Surrogate-model predictions

When the B–vacancy complex (BHf–VO) in monoclinic hafnium(IV) oxide is calculated with surrogate hybrid DFT (HSE06), the binding energy (positive if they attract) (between neutral defects) is 4.14 eV. We ran ML-predicted hybrid DFT (HSE06) on the B–Be complex (B(Si)–Be(i)) in 4H-carborundum and found that its binding energy (positive if they attract) (Fermi level at the conduction band's bottom) is 1.05 eV.